Estimates from a network trained on simulations

With ML-r²SCAN+rVV10 with HSE06 band edges, we obtain for Ba5Ta4O15(0001) grown on GeSb2Te4(0001) a valence band step from GeSb2Te4 to Ba5Ta4O15 of -1.64 eV.
Calculations on ε-GaSe(0001) grown on ZrSe2(0001) with ML-r²SCAN+rVV10 with HSE06 band edges yield a valence band step from ZrSe2 to GaSe of 0.36 eV.
With ML-r²SCAN+rVV10 with HSE06 band edges, we obtain for P21/c Mg3P2O8(011) on Cmc21 BaMgF4(010) a valence band step from BaMgF4 to Mg3P2O8 of 2.09 eV.
Calculations on P4/nmm NaMgAs(001) on I-42d CuBS2(101) with ML-r²SCAN+rVV10 with HSE06 band edges yield a valence band step from CuBS2 to NaMgAs of 0.51 eV.
With ML-r²SCAN+rVV10 with HSE06 band edges, we obtain for F-43m InSb(111)A on P63/mmc BaNiO3(10-10) a valence band step from BaNiO3 to InSb of 2.58 eV.
With ML-r²SCAN+rVV10 with HSE06 band edges, we obtain for I-42d CuAlS2(101) on P-3m1 SrMg2As2(0001) a valence band step from SrMg2As2 to CuAlS2 of -0.91 eV.
Calculations on AgCd2GaS4(100) grown on hexagonal ZnS(0001)A, coincidence cell 2 with ML-r²SCAN+rVV10 with HSE06 band edges yield a valence band step from ZnS to AgCd2GaS4 of 0.32 eV.
Calculations on Rb2HgO2(001) grown on KNdS2(10-14) with ML-r²SCAN+rVV10 with HSE06 band edges (remark: 4f levels left out) yield a valence band step from KNdS2 to Rb2HgO2 of -1.15 eV.
With ML-r²SCAN+rVV10 with HSE06 band edges, we obtain for cubic CuI(110) grown on B6O(10-11) a valence band step from B6O to CuI of 0.27 eV.
Calculations on CuScO2(11-20) grown on cubic GeTe(110) with ML-r²SCAN+rVV10 with HSE06 band edges yield a valence band step from GeTe to CuScO2 of -1.57 eV.
Calculations on P2O5(100) grown on ferroelectric orthorhombic HfO2(100) with ML-r²SCAN+rVV10 with HSE06 band edges yield a valence band step from HfO2 to P2O5 of -2.90 eV.
Calculations on Fm-3m LuN(100) on F-43m GaP(100), fit 2 with ML-r²SCAN+rVV10 with HSE06 band edges yield a valence band step from GaP to LuN of -0.38 eV.
Calculations on InS(100) grown on PrNbO4(010) with ML-r²SCAN+rVV10 with HSE06 band edges (remark: 4f levels left out) yield a valence band step from PrNbO4 to InS of 1.57 eV.
Calculations on SiGe(110) grown on SrBi2Ta2O9(100) with ML-r²SCAN+rVV10 with HSE06 band edges yield a valence band step from SrBi2Ta2O9 to SiGe of 3.03 eV.
With ML-r²SCAN+rVV10 with HSE06 band edges, we obtain for BAs(111)A grown on HfO2(010) (Pbca) a valence band step from HfO2 to BAs of 4.64 eV.
Calculations on SrBi2O4(100) grown on Si(100) with ML-r²SCAN+rVV10 with HSE06 band edges yield a valence band step from Si to SrBi2O4 of -2.08 eV.